| compound | symmetry | method | remark | result |
|---|---|---|---|---|
| Al0.75Ga0.25P/In0.4375Al0.5625As0.875Sb0.125 on GaAs(001) | - | ML-HSE06+SOC | this method failed a lab check | electron barrier from the first layer into the second 0.31 eV |
| non-crystalline Ta₀.₅₇Nb₀.₃₄Hf₀.₀₉O₂.₄₅₅ | - | ML-r2SCAN+rVV10 | a learned potential made the glass | formation energy -3.01 eV/atom |
| iridium oxide (110)/ML bismuth selenide contact | - | ML-r2SCAN+rVV10 with HSE06 band edges | this method failed a lab check | electron barrier -0.23 eV |
| Lu₂In₃C₃N | P6₃/mmc, #194 | ML-DFT-r2SCAN | - | predicted band gap 0.04 eV |